A fitted model's guesses for known or invented materials.

crystal	space group	case	theory	work function [eV]
Ag2Y	Fd-3m	(211) slab	ML-DFT-r2SCAN	3.5
Co3Ta	Pmma	(111) slab	ML-DFT-r2SCAN	4.7